These calculated values have been blurred a little, so none is exact

{"compound": "ZrO2", "space_group": "P21/c", "system": "Ru migration by the interstitial mechanism, monoclinic, charge +4, unpaired electrons: 2", "method": "approximate HSE06", "E_mig along [1 0 1] [eV]": 3.41}
{"compound": "hexagonal lanthanum oxide", "space_group": "P-3m1", "system": "tin interstitial migration, 4+ charge state", "method": "approximate HSE06", "migration energy for two-dimensional diffusion in the (0 0 1) plane [eV]": 1.62}
{"compound": "fcc aluminum", "space_group": "Fm-3m", "system": "diffusion of the Ru(Al)-Vac(Al) complex", "method": "approximate r²SCAN", "3D migration barrier [eV]": 2.21}
{"compound": "Si2N2O", "space_group": "Cmc21", "system": "Na migration by the interstitial mechanism, orthorhombic, charge +1", "method": "approximate r²SCAN", "E_mig along [0 0 1] [eV]": 0.82}
{"compound": "garnet YAG", "space_group": "Ia-3d", "system": "diffusion of the Cl(O)-Vac(O) complex, 3+ charge state", "method": "approximate r²SCAN", "3D migration barrier [eV]": 2.49}
{"compound": "bulk 2H-molybdenum disulfide", "space_group": "P63/mmc", "system": "iron interstitial migration, 1+ charge state, unpaired electrons: 3", "method": "approximate HSE06", "migration energy for two-dimensional diffusion in the (0 0 1) plane [eV]": 0.25}
{"compound": "β-silicon nitride", "space_group": "P63/m", "system": "carbon interstitial migration, 2- charge state", "method": "approximate HSE06", "E_mig along [0 0 1] [eV]": 1.27}
{"compound": "bcc molybdenum", "space_group": "Im-3m", "system": "diffusion of the Ga(Mo)-Vac(Mo) complex", "method": "approximate r²SCAN", "3D migration barrier [eV]": 1.65}
{"compound": "4H-silicon carbide", "space_group": "P63mc", "system": "diffusion of the Ge(Si)-Vac(Si) complex, neutral charge state, unpaired electrons: 2", "method": "approximate r²SCAN", "migration energy barrier E_mig (for transport at least along [2 1 0]) [eV]": 4.81}
{"compound": "zinc-blende gallium arsenide", "space_group": "F-43m", "system": "germanium interstitial migration, 2+ charge state", "method": "approximate HSE06", "3D migration barrier [eV]": 1.45}
{"compound": "wurtzite aluminum nitride", "space_group": "P63mc", "system": "palladium interstitial migration, neutral charge state", "method": "approximate HSE06", "migration energy for two-dimensional diffusion in the (0 0 1) plane [eV]": 0.45}
{"compound": "α-quartz germanium dioxide", "space_group": "P3121", "system": "chromium interstitial migration, 2+ charge state, unpaired electrons: 4", "method": "approximate r²SCAN", "E_mig along [0 0 1] [eV]": 0.55}
{"compound": "tetragonal strontium titanate", "space_group": "I4/mcm", "system": "copper interstitial migration, 1+ charge state", "method": "approximate r²SCAN", "3D migration barrier [eV]": 1.17}
{"compound": "bulk 2H-tungsten diselenide", "space_group": "P63/mmc", "system": "platinum interstitial migration, neutral charge state", "method": "approximate r²SCAN", "migration energy for two-dimensional diffusion in the (0 0 1) plane [eV]": 1.1}
{"compound": "fluorite-type cobalt disilicide", "space_group": "Fm-3m", "system": "diffusion of the Ag(Co)-Vac(Co) complex", "method": "approximate r²SCAN", "3D migration barrier [eV]": 2.68}
{"compound": "rhombohedral yttrium oxyfluoride", "space_group": "R-3m", "system": "arsenic interstitial migration, 1- charge state", "method": "approximate r²SCAN", "remark": "The lowest form's or the saddle's largest moves, in the smaller cell and then in HSE06, add up to over 0.8 Å, so HSE06's value is less sure", "3D migration barrier [eV]": 0.75}
{"compound": "polar orthorhombic hafnium oxide", "space_group": "Pca21", "system": "manganese interstitial migration, neutral charge state, unpaired electrons: 1", "method": "approximate HSE06", "remark": "If the spin changes on the way, to 3 unpaired electrons, the barrier in r2SCAN could be as low as 1.61 eV; If the spin changes on the way, to 3 unpaired electrons, the barrier in HSE06 could be as low as 1.47 eV", "E_mig along [0 0 1] [eV]": 2.97}
{"compound": "ordered zinc-blende In0.5Ga0.5As", "space_group": "P-4m2", "system": "chlorine interstitial migration, 1+ charge state", "method": "approximate r²SCAN", "migration energy for two-dimensional diffusion in the (0 0 1) plane [eV]": 0.9}
{"compound": "tetragonal tin monoxide", "space_group": "P4/nmm", "system": "sodium interstitial migration, 1+ charge state", "method": "approximate HSE06", "migration energy for two-dimensional diffusion in the (0 0 1) plane [eV]": 0.59}
{"compound": "β-gallium oxide", "space_group": "C2/m", "system": "sodium interstitial migration, 1+ charge state", "method": "approximate r²SCAN", "E_mig along [0 1 0] [eV]": 0.97}
{"compound": "bixbyite scandium oxide", "space_group": "Ia-3", "system": "potassium interstitial migration, 1+ charge state", "method": "approximate HSE06", "3D migration barrier [eV]": 1.72}